Approximate values: calculated results with some random noise added.

Here the upper bound on the migration barrier (in all three dimensions) for Cu_i migration in wurtzite beryllium monoxide (P6_3mc, #186, charge state +1) is given by approximate r²SCAN as about 0.8 eV.
According to approximate r2SCAN+rVV10 with HSE06 band edges, the conduction offset (film less substrate) for C2/c LuNbO4 (010)/Pbcn BiVO4 (010) equals about 1.7 eV.
The entry for Pt_i migration in gallium monoarsenide (GaAs) (charge state 0) records the approximate r²SCAN migration barrier (in all three dimensions) as 1.0 eV.
We consider Mg on Al's site next to a vacancy of O in rhombohedral LaAlO3 (R-3c), for which the approximate HSE06 binding energy (positive if they attract) (Mg_Al(0) + v_O(+2) → Mg_Al–v_O(+2)) is 0.52 eV.
Method: approximate r2SCAN+rVV10 with HSE06 band edges; property: hole barrier from the lower sheet into the upper; structure: PbI2 on phosphorene (remark: this method failed a lab check: barrier for holes); value: about 1.7 eV.
For a system consisting of a LaLu0.25Al0.75O3/KNbO3 heterostructure, strained to SrTiO3 (001), the approximate dielectric-dependent hybrid+SOC hole barrier from the first layer into the second is 0.24 eV.
Approximate HSE06 puts the metastable transition level above valence band (+2/+1) for a nearest-neighbor Te_As–H_i pair in aluminium arsenide (AlAs) (remark: Te_As–H_i(+2) is lower with its parts further apart) at 0.93 eV.
Note on N on O's site next to Ta on Zr's site in monoclinic ZrO2 (P21/c): transition level above valence band (0/-1) with approximate r²SCAN is 4.07 eV.
For a nearest-neighbor Cl_C–P_C pair in 4H-carborundum, the binding energy (positive if they attract) (Fermi level at the conduction band's bottom) at the approximate HSE06 level of theory is 0.7 eV.
The approximate HSE06 functional places the migration barrier (within the (0 0 1) plane) for migration of the Ca_Zn–Vac_Zn pair in zinc monoxide (ZnO) (charge state -2) at 1.21 eV.
For the migration barrier (within the (0 0 1) plane) of As_i migration in bulk 2H-moly disulfide (P6_3/mmc, #194, charge state +1, unpaired electrons: 2) (remark: r2SCAN's barrier changed by -0.21 eV from the smaller supercell to the larger, so it may not be converged in the cell's size; If the spin changes on the way, to 0 unpaired electrons, the barrier in r2SCAN could be as low as 0.26 eV; If the spin changes on the way, to 0 unpaired electrons, the barrier in HSE06 could be as low as 0.18 eV), approximate HSE06 yields about 0.8 eV.
We consider the PdS2/InSe vdW heterojunction (remark: this method failed a lab check: barrier for holes), for which the approximate r2SCAN+rVV10 with HSE06 band edges hole barrier from the lower sheet into the upper is about -0.4 eV.
The approximate r²SCAN result for the unrelaxed work of separation of ZrO2 with a Sn3Al overlayer (remark: a learned potential made the glass) is 0.98 J/m².
The approximate r²SCAN result for the migration barrier (along [0 0 1]) of Fe_i migration in α-quartz germanium(IV) oxide (P3_121, #152, charge state +2, unpaired electrons: 4) is 0.10 eV.
